Surrogate-model predictions for known or invented materials (not simulated directly)

ML-DFT (r2SCAN) gives Sr4ScIrSb2O12 [R-3] (remark: without LO-TO splitting) a highest zone-center phonon frequency of 789 cm⁻¹.